| crystal | space group | theory | remark | result |
|---|---|---|---|---|
| amorphous Al54Mg37Zn9 oxide | - | ML-r2SCAN meta-GGA | a learned potential made the glass | zero-frequency dielectric constant 9.1 |
| BaFe<sub>4</sub>Sb<sub>2</sub>O<sub>12</sub> | I4/m, No. 87 | ML-r2SCAN+U and HSE06 | - | electronic part of the relative permittivity (ε<sub>el</sub>) 4.36 |